These calculated values have been blurred a little, so none is exact

approximate HSE06 gives O_i-O_i in m-HfO2 (remark: O_i–O_i(0) is lower with its parts further apart) a trap level Et − Ev (+1/0) of 1.39 eV.